Machine-learning estimates for known or invented materials (not first-principles results):

[an ML model of a dielectric-dependent hybrid + spin-orbit coupling] interface of Sr₀.₅Pb₀.₅Hf₀.₇₅Sn₀.₂₅O₃ with SrHfO₃ (substrate: KTa₀.₂₅Nb₀.₇₅O₃(001)) (remark: this method failed a lab check): conduction band discontinuity ΔE_c (positive if higher in SrHfO₃) = 1.20 eV
[an ML model of a dielectric-dependent hybrid + spin-orbit coupling] interface of LaₓY₁₋ₓScO₃ (x = 0.5) with SrZrₓSn₁₋ₓO₃ (x = 0.75) (substrate: KTa₀.₂₅Nb₀.₇₅O₃(001)) (remark: this method failed a lab check): conduction band discontinuity ΔE_c (positive if higher in SrZr₀.₇₅Sn₀.₂₅O₃) = -0.51 eV
[an ML model of a dielectric-dependent hybrid + spin-orbit coupling] interface of BaHfₓTi₁₋ₓO₃ (x = 0.75) with BaₓSr₁₋ₓTiO₃ (x = 0.5) (substrate: KTa₀.₅Nb₀.₅O₃(001)) (remark: this method failed a lab check): conduction band discontinuity ΔE_c (positive if higher in Ba₀.₅Sr₀.₅TiO₃) = -0.74 eV
[an ML model of a dielectric-dependent hybrid + spin-orbit coupling] interface of β-AlInₓGa₁₋ₓO₃ (x = 0.25) with β-(InₓGa₁₋ₓ)₂O₃ (x = 0.25) (substrate: β-Al₀.₂₅Ga₁.₇₅O₃(−201)) (remark: this method failed a lab check): conduction band discontinuity ΔE_c (positive if higher in β-In₀.₅Ga₁.₅O₃) = -0.82 eV
[an ML model of a dielectric-dependent hybrid + spin-orbit coupling] β-Al0.25In0.25Ga1.5O3/β-Al1.5Ga0.5O3 on β-Al0.75Ga1.25O3(001) (remark: this method failed a lab check): conduction band discontinuity ΔE_c (positive if higher in β-Al₁.₅Ga₀.₅O₃) = 1.38 eV
[an ML model of a dielectric-dependent hybrid + spin-orbit coupling] interface of LaAlₓY₁₋ₓO₃ (x = 0.75) with AgTaₓNb₁₋ₓO₃ (x = 0.25) (substrate: PbSn₀.₇₅Ti₀.₂₅O₃(001)) (remark: this method failed a lab check): conduction band discontinuity ΔE_c (positive if higher in AgTa₀.₂₅Nb₀.₇₅O₃) = -3.05 eV
[an ML model of a dielectric-dependent hybrid + spin-orbit coupling] interface of SrₓPb₁₋ₓTiO₃ (x = 0.5) with YGaO₃ (substrate: PrScO₃(001)) (remark: this method failed a lab check): conduction band discontinuity ΔE_c (positive if higher in YGaO₃) = 1.84 eV
[an ML model of a dielectric-dependent hybrid + spin-orbit coupling] interface of SrHfO₃ with PbHfO₃ (substrate: SrTiO₃(001)) (remark: this method failed a lab check): conduction band discontinuity ΔE_c (positive if higher in PbHfO₃) = -1.97 eV